Estimated by a model fitted to DFT

According to ML-HSE06, the first-neighbour pair formed by one Be atom in an interstitial position and the B-on-Al substitution in rhombohedral LaAlO3 has a Fermi-level-dependent binding energy at mid-gap of 0.92 eV.
At the estimated HSE06 level, a vacancy on the Si sublattice as a nearest neighbour of Na at an interstitial site in α-quartz SiO2 shows a binding energy associated with v_Si(-2) + Na_i(+1) → v_Si–Na_i(-1) of 3.93 eV.
According to estimated HSE06, a N_i interstitial beside Te on the As site in zinc-blende GaAs has a binding energy (positive if they attract) (Fermi level at the conduction band's bottom) of 0.57 eV.
At the ML-estimated HSE06 level, a Na interstitial beside Ba substituting for B in h-BN shows an energy released by the reaction Ba_B(0) + Na_i(+1) → Ba_B–Na_i(+1) of 1.38 eV.
At the surrogate HSE06 level, the O_i defect in the first coordination shell of Re on the Ga sublattice in α-GaN shows a binding energy for Re_Ga(+3) + O_i(0) → Re_Ga–O_i(+3) of 0.25 eV.
According to surrogate HSE06, a nearest-neighbor pair of interstitial O and a Ni atom at an interstitial site in hexagonal La2O3 has a binding energy of the pair in charge state +2 of 0.21 eV.
At the ML-HSE06 level, the Co interstitial as a nearest neighbour of one Be atom in an interstitial position in monoclinic HfO2 shows a binding energy with the Fermi level at the conduction band's bottom of 0.4 eV.
According to surrogate HSE06, one Sn atom in place of a host Al atom paired with the Ti-on-Al substitution at nearest-neighbour distance in 2H-AlN has a binding energy (positive if they attract) (Sn_Al(-1) + Ti_Al(0) → Sn_Al–Ti_Al(-1)) of 0.7 eV.